{"compound": "AlO6WY", "space_group": "P-31c, No. 163", "method": "ML-DFT-r2SCAN", "c-axis hole effective mass [m₀]": 2.1}
{"compound": "La2Zn2Sb5Se3Cl3O11", "space_group": "P3m1", "method": "ML-DFT-r2SCAN", "c-axis hole effective mass [m₀]": 10}
{"compound": "Sr4As2ISe", "space_group": "R-3m", "method": "ML-r2SCAN+rVV10", "c-axis hole effective mass [m₀]": 4}
{"compound": "AgCs4I3", "space_group": "P4/mmm, No. 123", "method": "ML-r2SCAN+rVV10", "c-axis hole effective mass [m₀]": 2.3}
{"compound": "NaNbO3", "space_group": "P-31c, No. 163", "method": "ML-DFT-r2SCAN", "c-axis hole effective mass [m₀]": 9}
{"compound": "Se3SiTl", "space_group": "R-3, No. 148", "method": "ML-r2SCAN+rVV10", "c-axis hole effective mass [m₀]": 1.1}
{"compound": "BrO2Ta", "space_group": "Pnna, No. 52", "method": "ML-DFT-r2SCAN", "c-axis hole effective mass [m₀]": 1.9}
{"compound": "RbAlTe2", "space_group": "I4/mcm", "method": "ML-r2SCAN+rVV10", "c-axis hole effective mass [m₀]": 1.4}
{"compound": "CsRbO", "space_group": "P4/nmm", "method": "ML-r2SCAN+rVV10", "c-axis hole effective mass [m₀]": 2.6}
{"compound": "Br6K2V", "space_group": "Immm, No. 71", "method": "ML-r2SCAN+U+rVV10", "c-axis hole effective mass [m₀]": 1.8}
{"compound": "LaLu2O8Sc", "space_group": "I-4, No. 82", "method": "ML-r2SCAN+U", "c-axis hole effective mass [m₀]": 3}
{"compound": "K11Be3TeAs5", "space_group": "P63/mmc", "method": "ML-DFT-r2SCAN", "c-axis hole effective mass [m₀]": 7}
{"compound": "NOP", "space_group": "Cc, No. 9", "method": "ML-DFT-r2SCAN", "c-axis hole effective mass [m₀]": 2.5}
{"compound": "HgH2SBr2", "space_group": "Cmc21", "method": "ML-r2SCAN+rVV10", "c-axis hole effective mass [m₀]": 1.8}
{"compound": "BCl4KO12S4", "space_group": "Cc, No. 9", "method": "ML-DFT-r2SCAN", "c-axis hole effective mass [m₀]": 18}
{"compound": "Ba5ClO12V3", "space_group": "P63/m, No. 176", "method": "ML-DFT-r2SCAN", "c-axis hole effective mass [m₀]": 6}
{"compound": "AsO4Ti", "space_group": "I41md, No. 109", "method": "ML-r2SCAN+U", "c-axis hole effective mass [m₀]": 2.5}
{"compound": "CrFe2GaO6", "space_group": "R3, No. 146", "method": "ML-r2SCAN+U", "c-axis hole effective mass [m₀]": 4}
{"compound": "Rb2Se2", "space_group": "Pbam", "method": "ML-r2SCAN+rVV10", "c-axis hole effective mass [m₀]": 1.1}
{"compound": "LaO19Pa7", "space_group": "R3m, No. 160", "method": "ML-DFT-r2SCAN", "c-axis hole effective mass [m₀]": 3}
{"compound": "Cd5Ga2S5Sb2", "space_group": "Imm2, No. 44", "method": "ML-r2SCAN+rVV10", "c-axis hole effective mass [m₀]": 1.6}
{"compound": "BeO3Zn2", "space_group": "Immm, No. 71", "method": "ML-DFT-r2SCAN", "c-axis hole effective mass [m₀]": 2.0}
{"compound": "CdCl6KLa", "space_group": "P-31c, No. 163", "method": "ML-r2SCAN+rVV10", "c-axis hole effective mass [m₀]": 13}
{"compound": "Cd2La3O14Sb3", "space_group": "R-3m, No. 166", "method": "ML-DFT-r2SCAN", "c-axis hole effective mass [m₀]": 3}